Surrogate-model predictions

{"formula": "LaOBr (001) (P4/nmm) with a SrN₆ (001) (Fddd) overlayer", "xc": "ML-predicted r²SCAN+rVV10", "work of separation (WoS) [J m-2]": 0.28}
{"formula": "YPd₃ (110) (Pm-3m) with a Sc₅Si₃ (10-10) (P6₃/mcm) overlayer", "xc": "ML-predicted r²SCAN+rVV10", "work of separation (WoS) [J m-2]": 3.91}
{"formula": "Sc(0001) on Mo-ended Mo2B(001) (CuAl2 structure)", "xc": "ML-predicted r²SCAN+rVV10", "remark": "this method has passed no lab check, and failed one on pairs that react", "interfacial cleavage energy [J m-2]": 4.15}
{"formula": "Pbcm PbO(100) on Cmcm BaPdS2(010)", "xc": "ML-predicted r²SCAN+rVV10", "work of separation (WoS) [J m-2]": 0.47}